Estimates, from a fitted model

For each compound: ML-estimated Debye temperature θ_D [kelvins]; ML-estimated total thermal conductivity [W/(m K)]; ML-estimated polycrystalline bulk modulus [GPa]; ML-estimated rigidity modulus [gigapascals]; ML-estimated Young's modulus [GPa]
Nb$_{0.8}$Hf$_{0.2}$ | 227 20.9 153 31.9 80
Ta$_{0.95}$S$_{0.05}$ | 257 14.9 207 74 200
FePrSi | 300 5.7 74 41.3 110
Al$_{4}$Zn$_{4}$Ca$_{3}$ | 380 38.4 58 38.5 90
Ba0.2Ca0.8 (space group Im-3m) | 182 35.4 15.2 7.4 18
Cu$_{2}$Sn$_{5}$Rh$_{3}$Y$_{4}$Si$_{6}$ | 325 13.9 106 52 130
Nb$_{1.53}$Fe$_{1.47}$ | 394 14.8 213 79 210
TiB$_{1.95}$Fe$_{0.02}$ | 1200 98 251 259 571
Pb2Pd3 (space group P63/mmc) | 184 14.2 106 27.6 80
Re$_{3}$Ge$_{6.94}$Al$_{0.06}$ | 422 12.3 176 109 260
HgCo3N | 332 9.6 180 76 200
NiSn$_{3}$O | 231 25.5 91 32.6 90
Ir$_{3}$Se$_{10}$N$_{2}$O$_{12}$ | 230 2.66 42.1 21.6 55
Lu0.67Sc0.33MnSi | 367 3.57 110 68 170
TlAs$_{2}$ | 152 1.77 33.7 15.8 40
NbReGe | 317 7.8 232 103 270